These notes report only estimates from a machine-learned model of what the named methods would give, not calculations or measurements. Some random noise has been added.

Applied to a zirconium vacancy defect next to a strontium substitutional on hafnium in monoclinic ordered Hf₀.₅Zr₀.₅O₂ (Pc, an ordered alloy), surrogate HSE06 gives the complex binding energy (neutral defects, energy cost of separating the pair) as 0.3 eV.
Checked the surrogate HSE06 pair binding energy (positive if bound) for neutral pair from neutral constituents for interstitial Ag next to interstitial W in wurtzite GaN (P63mc) and got 1.9 eV.
Estimated neutral-pair binding energy (positive when the pair is more stable than its separate neutral parts) for a defect pair in WSe2 monolayer with the Ti-on-W substitution next to a single Ag adatom (surrogate HSE06): 2.0 eV.
If you need the pair binding energy (neutral pair from neutral constituents, positive = bound) for interstitial Cr next to interstitial N in MgO (Fm-3m), surrogate HSE06 gives 6.8 eV.
For vanadium at an interstitial site complexed with Mn at an interstitial site in 2H-WSe2, we find the surrogate HSE06 pairing energy (> 0 is attractive) for neutral pair from neutral constituents to be 2.5 eV.
For the E_b for neutral defects (positive if bound) of a vacancy of S next to interstitial Ag in zinc-blende ZnS (F-43m), surrogate HSE06 yields about 2.9 eV.
For a system consisting of an empty Mo lattice site in MoSe2 monolayer after capturing the B adatom, the surrogate HSE06 binding energy (separated minus paired, all defects neutral) is 3.8 eV.
System: the (Sb_Al–Pt_i) defect complex in AlN; functional: surrogate HSE06; pair binding energy for neutral defects (positive = bound): 1.3 eV.
The predicted binding energy (positive = bound) for neutral pair from neutral constituents for the Cl–Sb complex (Cl_N–Sb_N) in h-BN, using surrogate HSE06, is 1.3 eV.
Applied to Sb on the Se sublattice and Ru substituting for Mo on neighbouring sites in MoSe2 monolayer, surrogate HSE06 gives the neutral-state binding energy as about 1.20 eV.
Our surrogate HSE06 estimate of the binding energy (positive if they attract) (between neutral defects) for the complex formed by a calcium-on-boron substitution and a bromine-on-arsenic substitution in cubic BAs (#216) is about 3.19 eV.
Here the Eb (neutral defects, positive if bound) for the complex formed by a Bi atom occupying a Ga lattice site and a Li atom occupying a Ga lattice site (Bi_{Ga}–Li_{Ga}) in GaN (gallium nitride) is given by surrogate HSE06 as 4.0 eV.
Using surrogate HSE06, we find that the binding energy (positive if they attract) (between neutral defects) for the (Li_i + Pd_i) complex in cubic In2O3 is 1.27 eV.
Here the complex binding energy (neutral pair from neutral constituents, isolated defects minus complex) for molybdenum replacing boron complexed with a boron monovacancy (Mo_B–V_B) in zinc-blende BAs is given by surrogate HSE06 as about 1.18 eV.
The predicted complex binding energy for neutral defects (energy cost of separating the pair) for F on O's site next to interstitial Na in theta-Al2O3 (C2/m), using surrogate HSE06, is 0.1 eV.
Within the surrogate HSE06 approximation, the binding energy (positive if they attract) (between neutral defects) for Sb_{Ga}-V_{Ga} in 3C-gallium(III) phosphide takes the value 2.91 eV.
For the defect binding energy (pair and separate parts all uncharged, positive means bound) of the nearest-neighbour configuration of an adsorbed Na atom and an added Pd atom on top of the layer in WS2 monolayer, surrogate HSE06 yields 1.3 eV.
